{"compound": "Y6AsBi5", "space_group": "C2/m, monoclinic", "method": "ML-DFT-r2SCAN", "reflectance at the dip minimum [%]": 38.4}
{"compound": "Ca2ScN", "space_group": "P4/nmm, tetragonal", "method": "ML-r2SCAN+rVV10", "reflectance at the dip minimum [%]": 23.0}
{"compound": "GdRuSn3", "space_group": "Pm-3m, cubic", "method": "ML-DFT-r2SCAN", "reflectance at the dip minimum [%]": 47.5}
{"compound": "Fe3Ag3Au2", "space_group": "P4/mmm", "method": "ML-DFT-r2SCAN", "reflectance at the dip minimum [%]": 53.1}